Machine-learning estimates, not calculations

compound & symmetry & case & functional & result \\
\hline
Si2N2O & Cmc21 & Te(N) diffusing via V(N) with charge -2, orthorhombic & estimated r2SCAN & energy barrier for diffusion (excluding formation) 4.67 eV \\
SiC & P63mc & As(i)(+1), 4H & ML-predicted HSE06 & migration barrier 2.47 eV \\